README: all listed values are machine-learned estimates of what the stated method would give and should not be cited as calculations or measurements. Some random noise has been added.

Entry for the Au(111)/RuO2(100) (rutile structure) junction incorporating Zr at 10.3 atoms per nm² (remark: this method has passed no lab check, and failed one on pairs that react): surrogate r2SCAN+rVV10 impurity-modified work of separation = 1.75 J/m2.
When the Zn(0001)/orthorhombic perovskite-type LaScO3(100) boundary decorated with O at a coverage of 0.45 ML (remark: this method failed a lab check: a work of adhesion's change between two substrates) is treated with surrogate r2SCAN+rVV10, the relaxed work of separation (cost per unit area of detaching the film, with the impurity on the more favourable face) is 1.5 J/m².
Result for N-ended ε-TaN-type TaN(11-21) coated with Cr(110), with an amount of C equivalent to 3/4 ML at the boundary (remark: this method has passed no lab check, and failed one on pairs that react), surrogate r2SCAN+rVV10 level, relaxed work of adhesion: 2.5 J/m2.
The relaxed separation work for Sn(100) on wolframite-type ZnWO4(010) with 12.0 atoms/nm² of O between them (remark: this method failed a lab check: a work of adhesion's change between two substrates), according to surrogate r2SCAN+rVV10, is 0.4 J/m2.
With exchange and correlation described by surrogate r2SCAN+rVV10, the impurity-modified work of separation for a film of Ba(110) on bixbyite-type Sc2O3(110) with Zr at an areal density of 9.5 nm^-2 at the interface (remark: this method failed a lab check: a work of adhesion's change between two substrates) is 1.6 J/m².
At the surrogate r2SCAN level, the relaxed interfacial work of separation for W(110) on Y2SiO5(-111) (X2 oxyorthosilicate structure) with an amount of Al equivalent to 0.55 ML between them (remark: not checked against measurements) is about 1.52 J/m2.
With exchange and correlation described by surrogate r2SCAN, the relaxed separation work for the Ga(010)-on-rutile-type TiO2(110) interface carrying 1.67 ML of Al (remark: not checked against measurements) is about 1.5 J/m2.
The work of separation (relaxed, with the impurity staying on whichever surface gives the lower energy) for the interface between Au(001) and baddeleyite-type HfO2(-111) containing 9.2 H atoms per square nanometre (remark: not checked against measurements), according to surrogate r2SCAN, is 0.45 J/m².
